- LaMn₆SbOs₃O₂₂ (R32, #155): ML-r2SCAN magnetization 0.263 T
- KLi₂CuF₆ (R3, #146): ML-r2SCAN magnetization 0.045 T